Estimates from a network trained on simulations for real and hypothetical materials (not first-principles results).

ML-r²SCAN+rVV10 predicts that a neutral In vacancy in InAl4P5 (Imm2) (In-rich) has a defect formation energy of 4.65 eV.
ML-r2SCAN predicts that a neutral O vacancy in B2O3 (P3121) (O-rich) has a defect formation energy of 6.20 eV.
ML-r2SCAN gives a neutral scandium vacancy defect in Sc4CoPt2 (R-3m, #166) (Sc-rich) a defect formation energy of 2.27 eV.
ML-r²SCAN+rVV10 predicts that a neutral tellurium vacancy defect in Li2BaMg2GeTe2 (R-3m, #166) (Te-rich) has a defect formation energy of 4.38 eV.
ML-HSE06+D3 gives a neutral sulfur vacancy defect in Bi4HgS7 (P-3m1, #164) (S-rich) a defect formation energy of 1.38 eV.
ML-r2SCAN predicts that a neutral nickel vacancy defect in Ni3Ge (Pm-3m, #221) (Ni-rich) has a defect formation energy of 1.21 eV.
ML-r2SCAN gives a neutral tellurium vacancy defect in IrSbTe4 (P21/c, #14) (Te-rich) a defect formation energy of 1.70 eV.
ML-r2SCAN predicts that a neutral copper vacancy defect in AgCu15Si8Se16S8 (P1, #1) (Cu-rich) has a defect formation energy of -0.04 eV.
ML-r2SCAN predicts that a neutral yttrium vacancy defect in Y15GaZr16O56 (R-3m, #166) (Y-rich) has a defect formation energy of 12.76 eV.
ML-r2SCAN predicts that a neutral Na vacancy in Na2BiF6 (P42/mnm) (Na-rich) has a defect formation energy of 4.95 eV.
ML-r2SCAN gives a neutral copper vacancy defect in Ni2PtCu3 (R-3m, #166) (Cu-rich) a defect formation energy of 1.29 eV.
ML-r2SCAN predicts that a neutral N vacancy in Hf2AgN (P63/mmc) (N-rich) has a defect formation energy of 4.48 eV.
ML-LDA predicts that a neutral nitrogen vacancy defect in Cs4Rb4Si7N12 (Cm, #8) (N-rich) has a defect formation energy of 3.91 eV.
ML-r²SCAN+rVV10 predicts that a neutral copper vacancy defect in Cu2BeSiTe4 (I-42m, #121) (Cu-rich) has a defect formation energy of 0.04 eV.
ML-r2SCAN predicts that a neutral Ga vacancy in GaAl4P5 (Imm2) (Ga-rich) has a defect formation energy of 5.04 eV.
ML-r2SCAN predicts that a neutral O vacancy in KEu7Ga4Nb4O24 (P-43m) (O-rich) has a defect formation energy of 5.38 eV.
ML-r²SCAN+rVV10 predicts that a neutral manganese vacancy defect in Mn3Pb7Cl16 (P-3m1, #164) (Mn-rich) has a defect formation energy of 3.45 eV.
ML-r2SCAN gives a neutral scandium vacancy defect in ScTa4Re2C3N3 (R3m, #160) (Sc-rich) a defect formation energy of 4.46 eV.
ML-r2SCAN gives a neutral gold vacancy defect in Ba4SrAu3 (Cc, #9) (Au-rich) a defect formation energy of 1.54 eV.
ML-r2SCAN gives a neutral lanthanum vacancy defect in La3DyHo4 (Pmn21, #31) (La-rich) a defect formation energy of 1.70 eV.
ML-r2SCAN predicts that a neutral zinc vacancy defect in Th4Sc6Zn5Rh5 (P-1, #2) (Zn-rich) has a defect formation energy of 1.31 eV.
ML-r2SCAN gives a neutral Rb vacancy in Rb2SrPuO4 (P2/m) (Rb-rich) a defect formation energy of 2.35 eV.
ML-r2SCAN predicts that a neutral nitrogen vacancy defect in Al3Ga3N2O6 (R-3m, #166) (N-rich) has a defect formation energy of 4.59 eV.
ML-r2SCAN gives a neutral silicon vacancy defect in Ni6Sn2Si (P-62m, #189) (Si-rich) a defect formation energy of 2.69 eV.